Machine-learning estimates, not calculations

{"compound": "orthorhombic YF3", "system": "+3 state of Cr in interstitial configuration", "method": "ML-r2SCAN", "migration enthalpy [eV]": 1.85}
{"compound": "diamond", "system": "Sc_C-Si_C pair", "method": "ML-estimated HSE06", "remark": "shallow levels aren't counted", "transition level above valence band (0/-1) [eV]": 3.43}
{"compound": "diamond cubic Si", "system": "titanium replacing a silicon atom next to the silicon vacancy", "method": "ML-estimated HSE06", "remark": "shallow levels aren't counted", "E(-1/-2) − E_VBM [eV]": 0.96}
{"compound": "4H-SiC", "space_group": "P63mc", "system": "vacant C site as a nearest neighbour of the Co interstitial", "method": "ML-HSE06", "complex binding energy, v_C(+2) + Co_i(+1) → v_C–Co_i(+3) [eV]": 0.05}